Surrogate-model predictions for real and hypothetical materials

Q: What does ML-DFT (r2SCAN) give for BaTcO<sub>3</sub> (space group P4/n)?
A: The Young's modulus is 164 GPa.

Task: estimate the ML-r2SCAN+rVV10 shifted to the HSE06 gap result for AgNpH<sub>2</sub>Br<sub>8</sub> (space group P2<sub>1</sub>).
Answer: birefringence at long wavelengths 0.3

Task: estimate the ML-DFT (r2SCAN) result for LaTi<sub>2</sub>Pd<sub>5</sub>Rh<sub>2</sub> (space group C2/c).
Answer: elastic constant (C66) 53 GPa

Task: estimate the ML-DFT (r2SCAN) result for VLaO<sub>4</sub> (space group P4<sub>2</sub>/m).
Answer: highest phonon frequency 923 cm-1

Q: What does ML-r2SCAN+U give for Sr<sub>2</sub>CoRuO<sub>6</sub> (space group C2/m)?
A: The estimated least direct gap slope with log volume is 0.2 eV.

Task: estimate the ML-DFT (r2SCAN) result for In<sub>2</sub>SnSe (space group I-42d).
Answer: hydrostatic bulk modulus 42 GPa

Q: What does ML-DFT (r2SCAN) give for α-YbAlB<sub>4</sub>?
A: The resistivity times mean free path along worst axis is 40 ×10⁻¹⁶ Ω m².

Q: What does ML-DFT (r2SCAN) give for RaAu<sub>5</sub>As<sub>2</sub> (space group Immm)?
A: The interband ε2 (3 eV) is 12.